Neural-network predictions for real and hypothetical materials:

compound & symmetry & method & energy separation between the two highest valence bands [eV] \\
\hline
H17Pb16C12N5O8 & Pc & ML-r²SCAN+rVV10 & 0.086 \\
LiAgTc$_{2}$O$_{8}$ & P$\bar{3}$m1 & ML-DFT (r2SCAN) & 0.002 \\
Ca$_{3}$MgTa$_{2}$N$_{6}$ & Cm & ML-DFT (r2SCAN) & 0.073 \\
strontium monoaluminate & C2/c & ML-DFT (r2SCAN) & 0.042 \\
Nb$_{2}$Sn$_{3}$Te$_{3}$PdO$_{18}$ & P2$_{1}$/m & ML-DFT (r2SCAN) & 0.018 \\
KAl(NH$_{2}$)$_{4}$ & P2$_{1}$/c & ML-r²SCAN+rVV10 & 0.002 \\
C$_{18}$H$_{13}$BiS$_{2}$N$_{2}$O$_{3}$ & P$\bar{1}$ & ML-r²SCAN+rVV10 & 0.059 \\
GeMo2O8 & P-3m1 & ML-DFT (r2SCAN) & 0.002 \\
In4O3Te & P63mc & ML-r²SCAN+rVV10 & 0.132 \\
SrCaLa$_{4}$Pd$_{2}$O$_{10}$ & P$\bar{4}$m2 & ML-DFT (r2SCAN) & 0.003 \\
K$_{2}$Na$_{2}$Sn$_{2}$TeS$_{6}$ & R$\bar{3}$m & ML-r²SCAN+rVV10 & 0.393 \\
TaOBr$_{2}$ & C2/m & ML-r²SCAN+rVV10 & 1.103 \\
C$_{9}$H$_{11}$ClN$_{2}$O & P$\bar{1}$ & ML-r²SCAN+rVV10 & 0.046 \\
hydrogen chloride & C2/c & ML-r²SCAN+rVV10 & 0.013 \\
LaY$_{3}$S$_{6}$ & P2$_{1}$/m & ML-DFT (r2SCAN) & 0.358 \\
(S$_{8}$)$_{3}$(BiI$_{3}$) & R3m & ML-r²SCAN+rVV10 & 0.000 \\
AgPtLuO4 & R-3m & ML-DFT (r2SCAN) & 0.105 \\
TlGeAsTe3 & P21/m & ML-r²SCAN+rVV10 & 0.197 \\
Br2H2MnS & Cmc21 & ML-r²SCAN+rVV10 & 0.008 \\
NH$_{4}$Sn$_{4}$(NH$_{3}$)(PO$_{4}$)$_{3}$ & P$\bar{1}$ & ML-DFT (r2SCAN) & 0.166 \\
Cs$_{4}$Mg$_{3}$Al$_{3}$Pd$_{2}$F$_{23}$ & Imma & ML-DFT (r2SCAN) & 0.071 \\
Mn$_{3}$Ta$_{2}$O$_{8}$ & C2/c & ML-DFT (r2SCAN) & 0.008 \\
LaAlS$_{3}$ & P2$_{1}$/c & ML-DFT (r2SCAN) & 0.014 \\
AgTaWO6 & P-31c & ML-DFT (r2SCAN) & 0.062 \\